At the ML-r2SCAN+rVV10 level, SnTe12P3Pd3 [P4/mmm, tetragonal] shows a hyperbolic window width of 0.000 eV. According to ML-DFT (r2SCAN), Sn3AlSr3Si2 [P-62m, hexagonal] has a bulk modulus of elasticity of 45 GPa. According to ML-hybrid DFT (HSE06), Gd2CdO4 [P-3m1] has an estimated E_g^SOC of 3.62 eV. According to ML-DFT (r2SCAN), Ti2CSe [P63/mmc, hexagonal] has a Young's modulus E of 302 GPa.